| Formula | Symmetry | Method | Shear modulus [GPa] |
|---|---|---|---|
| K2Mo6Se3S3 | P-3 | ML-PBEsol | 19 |